Rough figures, taken from calculations and perturbed at random

sapphire (Al2O3), Ga_Al substitutional defect in the first coordination shell of an extra Cu atom between lattice sites by approximate HSE06 → ε(+2/+1) above the valence band maximum 2.81 eV
monoclinic HfO2, extra H atom between lattice sites in the first coordination shell of the Sn-on-Hf substitution by approximate HSE06 → transition level for -1/-3 relative to the VBM 4.63 eV
monoclinic ZrO2, Cl on the O sublattice immediately neighbouring interstitial F by approximate HSE06 → ε(+2/0) above the valence band maximum 1.58 eV